| Crystal | Space group | Method | Cohesive energy [eV/atom] |
|---|---|---|---|
| LaK3Cu2P2 | Pm | ML-r2SCAN+rVV10 | 3.29 |
| Sr₄O₃F₂ | R3̄m | ML-r2SCAN | 5.29 |
| Sr3ScSb3 | Cmce | ML-r2SCAN | 3.68 |
| lanthanum tantalum sulfide (LaTaS₄) | C2/m | ML-r2SCAN+rVV10 | 5.74 |